1. amorphous Au16Ni64P20: ML-DFT (r2SCAN) (remark: a learned potential made the glass; the modulus is about 15% above a fully relaxed glass's) modulus of elasticity in tension 96 GPa
2. AgMg(110)/PdCoO2(01−12) interface: ML-r2SCAN+rVV10 (remark: this method failed a lab check) work of separation 2.25 J/m^2
3. Ta(Ru) alloy at 850 K: ML-DFT (r2SCAN) segregation free energy at grain boundaries (ΔF_seg) -0.43 eV
4. Al3Sc(111)/MgAl2O4(001) interface: ML-r2SCAN+rVV10 with HSE06 band edges electron Schottky barrier 2.79 eV
5. FrMn2F6 in Fd-3m, no. 227: ML-r2SCAN+U Drude plasma energy ħΩ_p 1.57 eV
6. Sr24TiGe7O40 in Imm2, no. 44: ML-DFT (r2SCAN) electron band mass 0.51 m_0
7. elemental manganese in I-43m, no. 217, single strontium impurity atom: ML-DFT (r2SCAN) heat of solution with respect to the pure elemental solute 2.50 eV
8. CoRhSe4 in P2_1/c, no. 14, V_Co^×, Co-rich growth conditions: ML-r2SCAN+rVV10 energy of formation 0.75 eV